Se8H7ClO (space group P212121) was studied in ML-r2SCAN+rVV10 shifted to the HSE06 gap, where its long-wavelength limit of the optical refractive index n_∞ equals 2.25.
triclinic Ge3H19NNa2O12P2 (space group P-1, #2) was studied in ML-r2SCAN+rVV10 shifted to the HSE06 gap, where its long-wavelength limit of the optical refractive index n_∞ equals 1.555.
monoclinic Cr2LiF6 (space group Pc, #7) was studied in ML-r2SCAN+U shifted to the HSE06 gap, where its long-wavelength limit of the optical refractive index n_∞ equals 1.586.
Within ML-r2SCAN+U shifted to the HSE06 gap, Y3VCr2RuO14 (space group P-31c) is found to have a long-wavelength limit of the optical refractive index n_∞ of 2.53.
Within ML-r2SCAN shifted to the HSE06 gap, rhombohedral AgLi4F5 (space group R-3m, #166) is found to have a long-wavelength limit of the optical refractive index n_∞ of 1.548.
orthorhombic Pd2RbF5 (space group Imma, #74) was studied in ML-r2SCAN shifted to the HSE06 gap, where its long-wavelength limit of the optical refractive index n_∞ equals 1.75.
orthorhombic Ga2RbKSb2O7 (space group Imm2, #44) was studied in ML-r2SCAN shifted to the HSE06 gap, where its long-wavelength limit of the optical refractive index n_∞ equals 1.80.
orthorhombic Fe3TaO8H4 (space group Pnma, #62) was studied in ML-r2SCAN+U shifted to the HSE06 gap, where its long-wavelength limit of the optical refractive index n_∞ equals 1.99.